Surrogate-model predictions

Mo(111) with a Co2MnSi(111) overlayer
functional: surrogate r2SCAN+rVV10
separation work: 4.77 J m⁻²

Co2FeSi(110) with a Ti2O(01-11) overlayer
functional: surrogate r2SCAN+rVV10
separation work: 3.85 J m⁻²

Im-3m Ta(110) on Pmmn Ag3Sn(001)
functional: surrogate r2SCAN+rVV10
separation work: 3.09 J m⁻²

β-W(110) with an Au(110) overlayer
functional: surrogate r2SCAN+rVV10
separation work: 4.12 J m⁻²

TiTc(100) with a NbRh3(100) overlayer
functional: surrogate r2SCAN+rVV10
separation work: 4.97 J m⁻²

Fd-3m HfMo2(110) on Cmcm ScGe(001)
functional: surrogate r2SCAN+rVV10
separation work: 3.64 J m⁻²

P-6m2 WN(10-12) on Fm-3m GdSb(100)
functional: surrogate r2SCAN+rVV10
separation work: 3.22 J m⁻²

Ca2SnO4(010) with a NdS2(100) overlayer
functional: surrogate r2SCAN+rVV10
separation work: 1.18 J m⁻²